Estimated by a model fitted to DFT

compound & method & separation work [J/m²] \\
\hline
cubic LaRh2(111) covered by tetragonal TiAl3(101) & ML-r²SCAN+rVV10 & 3.33 \\